Formula & Symmetry & Case & Functional & Remark & Result \\
\hline
CaZn on amorphous HfSiO4 & - & - & ML-r2SCAN & a learned potential made the glass & unrelaxed work of separation 2.28 J/m² \\
NiAu4S3 & Pm & - & ML-r²SCAN+rVV10 & - & bulk modulus 62 GPa \\
TaPtTe5 & Pmma & - & ML-r2SCAN & - & bulk modulus 26.5 GPa \\
rhombohedral Mg$_3$Cu$_2$Zn$_2$P$_4$ & R$\bar{3}$m & - & ML-HSE06 & - & predicted band gap 0.28 eV \\
tetragonal KBeP & P4/nmm & $\mathrm{Li_{Be}}$ center & an ML model of the study of a defect (r²SCAN, against HSE06's band edges, with one trapped carrier's self-interaction removed) & further charges may be stable & defect's formation energy in mid-gap, under the growth that favours it -0.24 eV \\
InP$_{0.4375}$As$_{0.5625}$/gallium antimonide interface, pseudomorphic on In$_{0.75}$Al$_{0.25}$As(001) & - & - & ML-HSE06+SOC & this method failed a lab check & electron barrier from the first layer into the second 0.80 eV \\
Hf2Zr2Pd & C2/m & (131) surface & ML-r2SCAN & - & surface energy 1.74 J/m² \\
RbLa5S8 & C2/m & - & ML-HSE06 & - & predicted band gap 2.96 eV \\
(100)-oriented orthorhombic Ti$_2$GeO$_2$ surface & Pnma & - & ML-r2SCAN & - & work function 4.18 eV \\
orthorhombic BaGe$_2$O$_5$ & Pnma & $\mathrm{N_{O}}$ center & ML-r²SCAN with HSE06 band edges & further charges may be stable & transition level above valence band (0/-1) 2.27 eV \\
tetragonal Mg$_{10}$Zr$_3$Ir$_{10}$I$_2$ & I4$_1$/a & - & ML-r2SCAN & - & plasma frequency 1.92 eV \\
(100)-oriented triclinic Ag$_2$Ta$_4$O$_{13}$ surface & P$\bar{1}$ & - & ML-r2SCAN & - & ionization potential 7.20 eV \\